formula, space group, method, zero point energy [meV/atom]
Co4LaB, P6/mmm, ML-DFT (r2SCAN), 42
LaGaC2, P6/mmm, ML-r2SCAN+rVV10, 66
IrCuSr3O6, C2/c, ML-DFT (r2SCAN), 54
CoMn7Li16, Pmmn, ML-DFT (r2SCAN), 44
RhMnSm3S7, P6_3, ML-DFT (r2SCAN), 36
Ga6Ni6Nb, P6/mmm, ML-DFT (r2SCAN), 34
GaAgBa2S4, P2_1/m, ML-DFT (r2SCAN), 29
Sn3Be6Ge3P8F4, Ima2, ML-DFT (r2SCAN), 59
Ni3Hf, Pmmn, ML-DFT (r2SCAN), 33
GaYGe, Pnma, ML-DFT (r2SCAN), 26
Au3SbP7, P2_1/m, ML-DFT (r2SCAN), 43
P7O8F23, P2_1/c, ML-r2SCAN+rVV10, 88
FeP2, Pnnm, ML-DFT (r2SCAN), 63
Sr3AlP3, P1, ML-r2SCAN+rVV10, 35
KCu2Pd2Se10H2, C2/m, ML-DFT (r2SCAN), 44
Hf4PS5, C2/m, ML-DFT (r2SCAN), 38